{"compound": "GaAs/Al0.9375Ga0.0625As0.5Sb0.5 on GaAs(110)", "method": "ML-HSE06 + SOC", "remark": "this method failed a lab check", "conduction band offset ΔE_c (positive if lower in GaAs) [eV]": -0.10}
{"compound": "Ge/Si0.21875Ge0.6875Sn0.09375 heterojunction, coherently strained to (001)-oriented Si0.59Ge0.41", "method": "ML-HSE06 + SOC", "remark": "this method failed a lab check", "conduction band offset ΔE_c (positive if lower in Ge) [eV]": -0.14}
{"compound": "Al0.8125In0.1875As/Ge0.28125Si0.71875 heterojunction, coherently strained to (001)-oriented Si", "method": "ML-HSE06 + SOC", "remark": "this method failed a lab check", "conduction band offset ΔE_c (positive if lower in In0.1875Al0.8125As) [eV]": -0.07}
{"compound": "Ga0.625Al0.375Sb/In0.25Ga0.75As0.25Sb0.75 heterojunction, coherently strained to (001)-oriented GaSb", "method": "ML-HSE06 + SOC", "remark": "this method failed a lab check", "conduction band offset ΔE_c (positive if lower in Al0.375Ga0.625Sb) [eV]": -0.67}